Machine-learning estimates, not calculations

| Crystal | Method | Remark | Work of separation [J/m²] |
|---|---|---|---|
| Fm-3m Co2MnSn(111) on P42/mmc PtS(101) | ML-predicted r2SCAN+rVV10 | this method failed a lab check: work of separation | 2.6 |
| Al2TiO5(010) on top of V2O5(001) | ML-predicted r2SCAN+rVV10 | - | 0.2 |
| P63/mmc Mg(0001) on Pm-3m RbGeI3(110) | ML-predicted r2SCAN+rVV10 | this method failed a lab check: work of separation | 0.4 |
| Ni2Ge(001) on top of Cu3Ge(100) | ML-predicted r2SCAN+rVV10 | - | 3.1 |
| TiAl(101) on top of BaNbO3(110) | ML-predicted r2SCAN+rVV10 | - | 2 |
| Bi(0001) on top of K(100) | ML-predicted r2SCAN+rVV10 | - | 0.6 |
| Fddd TiSi2(001) on I4/mcm CuAl2(110) | ML-predicted r2SCAN+rVV10 | - | 3 |
| CaH2(001) on top of Zn2V2O7(110) | ML-predicted r2SCAN+rVV10 | - | 1.1 |